{"formula": "Ba2PtSe2S2", "sg": "I4/mmm", "xc": "ML-r2SCAN+rVV10", "remark": "without LO-TO splitting", "top optical phonon [cm⁻¹]": 324}
{"formula": "Pb3CaFeO6", "sg": "R-3c", "xc": "ML-r²SCAN", "remark": "without LO-TO splitting", "top optical phonon [cm⁻¹]": 571}
{"formula": "NaGeSbO5", "sg": "C2/c", "xc": "ML-r²SCAN", "remark": "without LO-TO splitting", "top optical phonon [cm⁻¹]": 904}
{"formula": "NaCu5Si2GeO11", "sg": "P-1", "xc": "ML-r2SCAN+U", "remark": "without LO-TO splitting", "top optical phonon [cm⁻¹]": 1002}
{"formula": "Cs3KS2", "sg": "C2", "xc": "ML-r2SCAN+rVV10", "remark": "without LO-TO splitting", "top optical phonon [cm⁻¹]": 196}
{"formula": "Bi2ZnMoO6", "sg": "R3", "xc": "ML-r2SCAN+U", "remark": "without LO-TO splitting", "top optical phonon [cm⁻¹]": 671}
{"formula": "Rb3NiF6", "sg": "P21/c", "xc": "ML-r2SCAN+U", "remark": "without LO-TO splitting", "top optical phonon [cm⁻¹]": 536}
{"formula": "Li2Ni2Mo3O12", "sg": "C2/c", "xc": "ML-PBEsol+U", "remark": "without LO-TO splitting", "top optical phonon [cm⁻¹]": 950}
{"formula": "Zn2Ge3S8", "sg": "C2/m", "xc": "ML-r²SCAN", "remark": "without LO-TO splitting", "top optical phonon [cm⁻¹]": 395}
{"formula": "LiCo2Rh", "sg": "P3m1", "xc": "ML-r²SCAN", "remark": "without LO-TO splitting", "top optical phonon [cm⁻¹]": 400}
{"formula": "CsCeCrO4", "sg": "Imma", "xc": "ML-r2SCAN+U", "remark": "without LO-TO splitting", "top optical phonon [cm⁻¹]": 636}
{"formula": "NaCaZrMnSi4O12", "sg": "C2", "xc": "ML-r2SCAN+U", "remark": "without LO-TO splitting", "top optical phonon [cm⁻¹]": 1074}
{"formula": "Ge3CoF8", "sg": "P1", "xc": "ML-r2SCAN+U", "remark": "without LO-TO splitting", "top optical phonon [cm⁻¹]": 580}
{"formula": "CuVO4", "sg": "Pbcn", "xc": "ML-r2SCAN+U", "remark": "without LO-TO splitting", "top optical phonon [cm⁻¹]": 919}
{"formula": "SbI3", "sg": "R-3", "xc": "ML-r2SCAN+rVV10", "remark": "without LO-TO splitting", "top optical phonon [cm⁻¹]": 162}
{"formula": "Pr3O4Cl", "sg": "Cmcm", "xc": "ML-r²SCAN", "remark": "without LO-TO splitting", "top optical phonon [cm⁻¹]": 554}
{"formula": "Ba24Al8Se27S9", "sg": "C2/c", "xc": "ML-r²SCAN", "remark": "without LO-TO splitting", "top optical phonon [cm⁻¹]": 455}
{"formula": "Hf3TiO8", "sg": "Pm", "xc": "ML-r²SCAN", "remark": "without LO-TO splitting", "top optical phonon [cm⁻¹]": 787}
{"formula": "cesium trichlorocuprate(II)", "sg": "C2/c", "xc": "ML-r2SCAN+rVV10", "remark": "without LO-TO splitting", "top optical phonon [cm⁻¹]": 303}
{"formula": "CeThSe2O2", "sg": "P-1", "xc": "ML-r²SCAN", "remark": "without LO-TO splitting", "top optical phonon [cm⁻¹]": 481}
{"formula": "Ti6C", "sg": "P-31m", "xc": "ML-r²SCAN", "remark": "without LO-TO splitting", "top optical phonon [cm⁻¹]": 606}
{"formula": "Ba3Fe2WO9", "sg": "C2/m", "xc": "ML-r2SCAN+U", "remark": "without LO-TO splitting", "top optical phonon [cm⁻¹]": 808}
{"formula": "Cu2B2SeS3", "sg": "C2", "xc": "ML-r²SCAN", "remark": "without LO-TO splitting", "top optical phonon [cm⁻¹]": 648}
{"formula": "NaAgSe", "sg": "Pnma", "xc": "ML-r²SCAN", "remark": "without LO-TO splitting", "top optical phonon [cm⁻¹]": 197}
{"formula": "La2ScN3", "sg": "P-3m1", "xc": "ML-r²SCAN", "remark": "without LO-TO splitting", "top optical phonon [cm⁻¹]": 530}
{"formula": "PbMg2O4", "sg": "Pbam", "xc": "ML-r²SCAN", "remark": "without LO-TO splitting", "top optical phonon [cm⁻¹]": 616}
{"formula": "Sc2Pt2O7", "sg": "Fd-3m", "xc": "ML-r²SCAN", "remark": "without LO-TO splitting", "top optical phonon [cm⁻¹]": 740}
{"formula": "KNaSeO3", "sg": "P-3m1", "xc": "ML-r2SCANh", "remark": "without LO-TO splitting", "top optical phonon [cm⁻¹]": 836}
{"formula": "LiCu3TiTe4", "sg": "P-43m", "xc": "ML-r²SCAN", "remark": "without LO-TO splitting", "top optical phonon [cm⁻¹]": 347}
{"formula": "SrYb(OH)2Br2", "sg": "P3m1", "xc": "ML-r²SCAN", "remark": "without LO-TO splitting", "top optical phonon [cm⁻¹]": 2944}
{"formula": "Mg2TiAl2SnO8", "sg": "P-1", "xc": "ML-r²SCAN", "remark": "without LO-TO splitting", "top optical phonon [cm⁻¹]": 839}
{"formula": "LaCdFeTiO6", "sg": "Pc", "xc": "ML-r2SCANh", "remark": "without LO-TO splitting", "top optical phonon [cm⁻¹]": 748}